Predictions of a model fitted to DFT for real and hypothetical materials (not first-principles results):

We ran ML-DFT-r2SCAN on orthorhombic AlAu2Hf2 [#65] and found that its wavelength (dip in reflectance) is 511 nm. We ran ML-r²SCANh on orthorhombic MgGeN2 [#33] and found that its density is 4.4 g/cm³. When SrMnO2 [Fd-3m] is calculated with ML-r²SCAN+U, the largest spin moment within a sphere is 4.2 μB. When Y11Cu4Ge9 [Cmmm] is calculated with ML-DFT-r2SCAN, the reflectance (650 nm) is 48 %. When triclinic Pd8SbTe2 [#2] is calculated with ML-DFT-r2SCAN, the interband ε2 (1.25 eV) is 28. We ran ML-DFT-r2SCAN on Sc7Fe32B17 [R-3m] and found that its interband ε2 (1.25 eV) is 31. When Sc2PtAu3 [P4mm] is calculated with ML-DFT-r2SCAN, the states at Fermi level with spin-orbit coupling is 0.38 per eV per atom. When hexagonal BaB2Al9 [#191] is calculated with ML-DFT-r2SCAN, the bulk over shear modulus is 1.5. We ran ML-r²SCAN+rVV10 on Au3S8 [P-1] and found that its bulk over shear modulus is 2.3. When tetragonal Y2Ti2Ge2Sr [#139] is calculated with ML-DFT-r2SCAN, the interband ε2 (2 eV) is 17. When tetragonal ZrSb4Bi5 [#123] is calculated with ML-DFT-r2SCAN, the absorption of a small sphere in water (700 to 1350 nm) is 2.2 μm²/μm³. We ran ML-DFT-r2SCAN on RuHf15O32 [P2/m] and found that its density is 10 g/cm³. When tetragonal MnZnSe2 [#115] is calculated with ML-r²SCAN+rVV10, the mean phonon frequency is 152 cm-1. When triclinic BeZnH20C13N4 [#2] is calculated with ML-r²SCAN+rVV10, the distance to the next valence band is 0.12 eV. When trigonal Cd2OsC6S6 [#162] is calculated with ML-DFT-r2SCAN, the hole polaron mass is 2.3 m_e. When MnNb5Zn4SiRu4 [C2/m] is calculated with ML-DFT-r2SCAN, the net moment is 0.00 μB/atom.